Machine-learning estimates, not calculations

We ran ML-predicted r2SCAN+rVV10 on a tetragonal Nb₅Se₄(100)/trigonal ZrTe₂(0001) stack and found that its work of separation is 0.22 J/m².
We ran ML-predicted r2SCAN+rVV10 on an orthorhombic NbB(010)/cubic SiC₂N₄(100) stack (remark: this method failed a lab check: work of separation) and found that its work of separation is 2.45 J/m².
We ran ML-predicted r2SCAN+rVV10 on a cubic ScPd₃(100)/fcc Pt(110) stack and found that its work of separation is 4.51 J/m².
When a cubic Ir(100)/orthorhombic BaCl₂(100) stack is calculated with ML-predicted r2SCAN+rVV10 (remark: this method failed a lab check: work of separation), the work of separation is 0.8 J/m².
When a cubic ScPd₃(100)/cubic LaS(100) stack is calculated with ML-predicted r2SCAN+rVV10, the work of separation is 2.42 J/m².
We ran ML-predicted r2SCAN+rVV10 on an orthorhombic PtGe(001)/orthorhombic Cr₃C₂(100) stack and found that its work of separation is 3.09 J/m².
We ran ML-predicted r2SCAN+rVV10 on Co(0001) on CaO(110) (rock salt structure) (remark: this method failed a lab check: a work of adhesion's change between two substrates) and found that its work of separation is 1.62 J/m².
We ran ML-predicted r2SCAN+rVV10 on a rhombohedral HgIn(011̄2)/cubic TiN(100) stack and found that its work of separation is 1.06 J/m².